Predictions of a model fitted to DFT for possibly hypothetical materials (not simulated directly):

Cs2Li7Sb3 (R3m, rhombohedral)
functional: ML-r2SCAN+rVV10
hole mass: 0.61 m_e